Formula	Symmetry	Theory	Remark	Result
amorphous Ti62Nb21Lu17 oxide	-	ML-r²SCAN+rVV10	a learned potential made the glass	mean bond length 2.015 Å
Fe31Cu	Fm-3m, #225	ML-r2SCAN	-	reflectance (650 nm) 55.4 %
C9H10S4O4	P-1, #2	ML-r²SCAN+rVV10 shifted to the HSE06 gap	-	onset of direct absorption at 10 per μm 3.25 eV
Cd3WN4	I-42m	ML-r2SCAN	-	Young's modulus 110 GPa